Machine-learning estimates, not calculations

B-terminated CuAl2-structured Ta2B(001) covered by Re(0001) by ML-r²SCAN+rVV10 (remark: this method has passed no lab check, and failed one on pairs that react) -> W_sep 5.56 J/m2